Values estimated by a neural network for possibly hypothetical materials

Task: estimate the ML-r2SCAN+rVV10 with HSE06 band edges result for the interface between Pt(111) and MgCO3(10−14).
Answer: Schottky barrier height for electrons 3.73 eV

Q: What does ML-r2SCAN+rVV10 with HSE06 band edges give for monolayer MoSe2 on VS2 (remark: this method failed a lab check)?
A: The Schottky barrier height for electrons is 1.51 eV.

Q: What does ML-r²SCAN give for Sn2GeO4(TiO3) (P-1, #2)?
A: The E_f is -2.10 eV atom⁻¹.

Q: What does ML-r2SCAN+rVV10 give for AgSN4H4 (P-1)?
A: The electron effective mass is 1.50 m_0.

Q: What does ML-r²SCAN give for the (0001) surface of SmGaB2Mo2 (P3m1, #156)?
A: The specific surface energy is 1.79 J/m^2.

Q: What does ML-r²SCAN give for Ba8Ca16Cu3Pt9 (R-3m, #166)?
A: The predicted E_g is 0.00 eV.

Q: What does ML-r2SCAN+rVV10 give for Ag3InLi8Se14 (P21/c)?
A: The electron effective mass is 0.56 m_0.

Task: estimate the ML-r2SCAN+rVV10 with HSE06 band edges result for a NiAl(111)/PbF4(001) stack (remark: this method failed a lab check).
Answer: Schottky barrier height for electrons -0.17 eV

Q: What does ML-r²SCAN give for SiO2/HfO2 (amorphous, dipole layer: Au oxide, cation dose: 3.6×10¹⁴/cm²) (remark: a learned potential made the glass; this method failed a lab check; the HfO2 is largely crystalline)?
A: The threshold voltage shift is -0.607 V.

Task: estimate the ML-r²SCAN result for BaUP2S8 (P42/mbc).
Answer: high-frequency relative permittivity 4.98

Q: What does ML-r2SCAN+D3 give for a-Si12Sb8Te61Se19 (at.%) (remark: a learned potential made the glass)?
A: The form. energy is -0.03 eV atom⁻¹.

Q: What does ML-HSE give for the (221) surface of PbZn7In16O32 (P-43m, #215) (from the bulk band edges)?
A: The E_vac − E_VBM is 6.19 eV.